Approximate values from a learned model for real and hypothetical materials

1. BaAl2Te4 (space group P4/nbm): ML-r²SCAN+rVV10 shifted to the HSE06 gap estimated absorption onset relative to the band gap 0.807 eV
2. Hf2RbSb3O12 (space group R-3c): ML-r²SCAN shifted to the HSE06 gap estimated absorption onset relative to the band gap 0.609 eV